These calculated values have been blurred a little, so none is exact.

With exchange and correlation described by approximate HSE06 hybrid DFT, the (4−/3−) level relative to the valence band maximum for the Ge(Al)-F(O) complex in α-Al2O3 (remark: some electrons of F_O–Ge_Al(-3) may be the host's own; some electrons of F_O–Ge_Al(-4) may be the host's own) is 7.70 eV.
Note on a-Ti0.50Si0.50/Si (wide contact sample 1, dopant: B_Si, plane 4, site 1, NN: 4 Si): ΔE_seg (bulk reference) with approximate r2SCAN (VASP, unrelaxed, cells: 2) is -0.75 eV.
In the case of the Zn(Si)-Sb(Si) complex in diamond cubic Si (Fd-3m), the E_rel (lowest found at r = 4.52 Å, q = -1, zero at the nearest pair) from approximate r2SCAN meta-GGA is about 0.47 eV.
The approximate r2SCAN meta-GGA functional places the work per unit area to separate the interface without relaxation for the a-Al2O3–crystalline AlOs interface, with 7 O/nm² at the interface (remark: a learned potential made the glass) at 3.23 J m-2.
